Estimates from a network trained on simulations (not first-principles results).

With ML-r2SCAN+rVV10, we obtain for a-In15.8Si10.4Sn9.7O64 (remark: a learned potential made the glass) a volumetric mass density of 5.49 g/cm³. With ML-r2SCAN+rVV10, we obtain for amorphous arsenic-tellurium-selenium (44 at.% As, 45 at.% Te and 11 at.% Se) (remark: a learned potential made the glass) a Young's modulus E of 19.0 GPa. With ML-r²SCAN, we obtain for PbB2O3F2(10-10) surface (space group P31m) (from the bulk band edges) a VBM depth below vacuum of 7.18 eV. With an ML model of the study of adsorption in HSE06 (starting from r2SCAN+rVV10's structures), we obtain for Sr5Pd6(010) surface (space group Cmmm) an E_ads of CO (HSE06) of -1.41 eV. With ML-r2SCAN+rVV10, we obtain for NaAg3HfSe4 (space group P-43m) a m_e* of 0.29 mₑ. Calculations on TaNbO4 (space group Cmmm) with ML-r²SCAN yield a bulk modulus K of 245 GPa. Calculations on La3Pd (space group Cmcm) with ML-r2SCAN, from the Fermi surface yield a mean plasma energy ħω_p of 2.52 eV. With ML-r²SCAN, we obtain for Mn2Sb2O7 (manganese pyroantimonate) (space group C2/c) an ε_s of 11.8. With ML-r2SCAN+rVV10, we obtain for a face-centered cubic Pt(100)/rhombohedral Sr2NI(11-20) junction, lattice match 3 (remark: this method failed a lab check) a work of separation per unit area of 2.01 J/m^2. Calculations on Sr2Ca2AlAsN (space group P31m) with ML-r²SCAN yield a predicted band gap of 0.00 eV. With ML-HSE06 + spin-orbit coupling, we obtain for the In0.1875Al0.3125Ga0.5As/In0.875Al0.125As0.375P0.625 heterojunction, (001) orientation, at the in-plane lattice constant of In0.375Al0.625As (remark: this method failed a lab check) a CBM of In0.875Al0.125As0.375P0.625 relative to In0.1875Al0.3125Ga0.5As of -0.19 eV. With ML-r²SCAN, we obtain for FrLiBiRh5S10 (space group R3) (evaluated at temperature T = 300 K) a k_L (no isotope scattering) of 3.9 W/m-K. Calculations on Ca2OSe(110) surface (space group Cmmm) (from the bulk band edges) with ML-r²SCAN yield a VBM depth below vacuum of 4.85 eV. With ML-r²SCAN, we obtain for WNi4 on Si(110) an interfacial energy γ of -0.56 J/m^2. Calculations on YPd4In(10-10) surface (space group P63mc) with ML-r²SCAN yield a DFT-r2SCAN adsorption energy of atomic fluorine of -2.11 eV. With ML-r²SCAN, we obtain for Nb2Co2Ru2S9 (space group P21/c) a bulk modulus K of 64 GPa.